Estimates, from a fitted model

# ML-estimated thermal conductivity [W/(m K)]; ML-estimated formation enthalpy per atom [eV/atom]
AsNiTm 5.4, -1.08
HoO3Pr 2.1, -3.83
Ba0.87Sr0.13F2 [Fm-3m] 3.4, -4.18
chlorine pentafluoride 1.1, -0.71
AlLaSb 11, -0.89
CrSnTe3 1.2, -0.31
Cs3Se4V 0.61, -1.22
Bi2Cr2Yb 3.3, -0.28
GeZn2 21, -0.04
Cd3SSe2 4.9, -0.75
BrOY 3.9, -3.31
BrNiSn 24, -0.53
Co3Rb2Se2 1.5, -0.56
Cu0.55Ag0.396Tl0.004InTe2 1.6, -0.31
Zr0.9Ti0.1CoSb 12, -0.77
TiCoAs 10, -0.81
AgBTe2 2.0, 0.05
AgNb5S8 2.7, -1.15
As2CeLi2 3.7, -1.12
AgLuS2 [R3m] 1.3, -1.50
Ag4PdSe9SiSn2 0.33, -0.35
Ho2NCl3 2.1, -2.43
AsPSiZn 12, -0.34
Er2Ge2S7 1.6, -1.30